Surrogate-model predictions

R-3m KHoS2 (0001)/Pnma YCuS2 (001) interface; surrogate r2SCAN+rVV10; work of separation: 0.6 J/m²
Pnma IrGe (011)/P-3m1 SrMg2N2 (10-11) interface; surrogate r2SCAN+rVV10 (remark: this method failed a lab check: work of separation); work of separation: 1.7 J/m²
Fm-3m Au (100)/I4/mcm TiSb2 (101) interface; surrogate r2SCAN+rVV10; work of separation: 2.1 J/m²
P63/mmc CrSb(10-10) on P4/mmm CoPt(001); surrogate r2SCAN+rVV10; work of separation: 4 J/m²